Estimates, from a fitted model

For each compound: ML-estimated volume per atom [Å³]; ML-estimated highest optical mode frequency [wavenumbers]; ML-estimated Debye characteristic temperature [kelvin]; ML-estimated enthalpy of formation [eV/atom]; ML-estimated room-temperature thermal conductivity [W/(cm K)]
Rb₂LiYBr₆ | 32.7 230 159 -2.12 0.0058
Li₃GeHF₈ (C2/c) | 10.23 1300 400 -2.80 0.017
Ca₁₀Si₃O₁₄F₄ | 13.00 960 551 -3.57 0.025
Ir₃Ga₄ (C2/m) | 14.97 260 276 -0.46 0.13
Na₃KZn₄Sb₄ | 26.0 200 193 -0.40 0.011
ZnCu₂Ge | 13.62 220 283 -0.06 0.54
La₂Pb | 34.0 120 168 -0.64 0.028
Zr(PO₄)F | 13.54 1200 492 -3.25 0.042
Ba₃Ga₃As₅ | 28.2 260 235 -0.90 0.016
Te₃V₄N₆O₁₀ (Cmce) | 15.33 1300 274 -1.12 0.025
Ba₂Zn₂BrF₇ | 16.44 490 284 -3.26 0.012
K₂Na₂Sm₄Ta₂S₁₃ | 24.8 390 227 -1.79 0.009
Tl₀.₉₅Bi₀.₀₅ | 28.9 94 84.3 0.01 0.21
TlAsP2Se6 | 26.0 480 161 -0.23 0.0073
Li₅SnPC₂O₃ | 13.05 1400 396 -1.33 0.024
SPrSe₂ (R-3m) | 24.4 330 220 -1.49 0.034
Ag₂H₁₂C₃O₃Br₂N₆ | 11.45 3500 222 -0.44 0.0075
NaRuC₂ | 14.34 1500 371 0.16 0.12
B₂Mo₂C | 9.59 870 720 -0.43 0.41
CaK₄F₆ | 18.28 320 337 -3.31 0.025
SrTeMo₂O₉ | 14.00 970 305 -2.09 0.013
TbB₂Ni₃ | 11.47 600 499 -0.52 0.31
Ni₃Mo₂SO₁₁ | 11.95 1100 418 -1.62 0.029
Li₄NiO₂C₁₈H₄ | 10.60 2900 398 -0.17 0.044
CLi7Te2 | 16.83 630 331 -0.71 0.020
Mo₂H₄S₄Br₅N₆ | 19.23 2400 178 -0.10 0.016
In₂Sc₄Pb₄Se₁₃ (Pbam) | 25.5 250 205 -1.12 0.0068
HoRh3F12 | 12.69 620 306 -2.38 0.023
CsFeI3 | 38.9 200 108 -0.99 0.0060
Tm4Ti3O12 | 11.54 770 492 -3.67 0.021
LiAlBr₄ (P2₁/c) | 30.0 470 146 -1.54 0.0077
Rb₃Te₂Br₉Cl₂ | 34.9 240 129 -1.12 0.0039